Estimated by a model fitted to DFT

alpha-quartz SiO2 (P3221), Al on Si's site next to Be on Si's site by ML-HSE -> E_bind (neutral defects, energy cost of separating the pair) 1.42 eV